These calculated values have been blurred a little, so none is exact

We ran approximate r2SCAN on vacancy-assisted Au on Ta sites (with V_Ta) in bcc Ta and found that its migration enthalpy (in all three dimensions) is 1.41 eV.
We ran approximate HSE06 on interstitially diffusing Al in the +3 charge state in Ga2O3 (β-phase) and found that its rate-limiting migration barrier (along [0 0 1]) is 1.21 eV.
When the +1 state of the interstitial Ru atom in wurtzite AlN (unpaired electrons: 1) is calculated with approximate r2SCAN (remark: r2SCAN's barrier changed by +0.38 eV from the smaller supercell to the larger, so it may not be converged in the cell's size; The lowest form's or the saddle's largest moves, in the smaller cell and then in HSE06, add up to over 0.8 Å, so HSE06's value is less sure), the migration barrier (within the (0 0 1) plane) is 1.38 eV.
We ran approximate HSE06 on interstitially diffusing Sn with charge +2 in WSe2 (bulk 2H) (remark: r2SCAN's barrier changed by -0.26 eV from the smaller supercell to the larger, so it may not be converged in the cell's size) and found that its migration energy (within the (0 0 1) plane) is 0.8 eV.